Crystal; Case; Functional; Solution enthalpy referenced to the pure solute element [eV]
fcc zinc; Si as a dilute alloying solute; ML-r²SCAN; 0.87